Product: In5.2Ga20.8S38
ML-estimated band gap: 3.43 eV
Slide 4: RuNdGe at a glance
ML-estimated θ_D: 265 kelvins